## AgMg(110) on a HfGeO4(001) substrate
ML-r2SCAN+rVV10 results
remark: this method failed a lab check
work of separation: 1.23 J/m²